compound  space group  method  predicted band gap [eV]
Ca3Ni18AsO16  I4/mmm, No. 139  ML-r2SCAN  0.00
Mn4Pt3  Immm, No. 71  ML-r2SCAN  0.00
ZnNiVO(AsO4)2  Pnma, No. 62  ML-r²SCAN+U  1.93
NbNi4B2  Cmmm, No. 65  ML-r2SCAN  0.00
PbIr2(SeO3)4  P1  ML-r2SCAN  1.53
YHg3Sb5Se6S6  Cm, No. 8  ML-r²SCANh  1.73
Ni4CuSn  C2/m, No. 12  ML-r2SCAN  0.00
La2Pt2As  Cmmm  ML-r2SCAN  0.00
Ga2SeAs  P-3m1, No. 164  ML-r²SCAN+rVV10  0.92
Y3Pd4As4  Immm  ML-r2SCAN  0.00
Sc2GeSe5  C2/m, No. 12  ML-r²SCAN+rVV10  0.92
Fe8Au  I4/mmm  ML-r2SCAN  0.00